These calculated values have been blurred a little, so none is exact

3C-SiC in F-43m, H in an interstitial position complexed with substitutional B on the C site | approximate HSE06 | binding energy (positive if they attract) (B_C(-1) + H_i(+1) → B_C–H_i(0)): 1.35 eV
baddeleyite (ZrO2), vacancy on the O sublattice complexed with substitutional N on the O site | approximate HSE06 (remark: the host may rearrange around N_O–v_O(+7); N_O–v_O(+7) may not be converged) | binding energy (positive if they attract) (N_O(+5) + v_O(+2) → N_O–v_O(+7)): -0.74 eV
α-Al2O3, O self-interstitial complexed with substitutional C on the Al site | approximate HSE06 | binding energy (positive if they attract) (C_Al(+1) + O_i(-2) → C_Al–O_i(-1)): 3.55 eV
diamond cubic Si in Fd-3m, substitutional Zn complexed with substitutional Sn | approximate HSE06 | binding energy (positive if they attract) (Sn_Si(0) + Zn_Si(0) → Sn_Si–Zn_Si(0)): 0.58 eV
wurtzite GaN, F in an interstitial position complexed with substitutional Mn on the Ga site | approximate HSE06 (remark: Mn_Ga–F_i can rearrange into a lower defect; F_i can rearrange into a lower defect) | binding energy (positive if they attract) (Mn_Ga(+1) + F_i(0) → Mn_Ga–F_i(+1)): 1 eV
monoclinic HfO2, substitutional Ti on the Hf site complexed with substitutional C on the O site | approximate HSE06 | binding energy (positive if they attract) (C_O(-2) + Ti_Hf(0) → C_O–Ti_Hf(-2)): 0.71 eV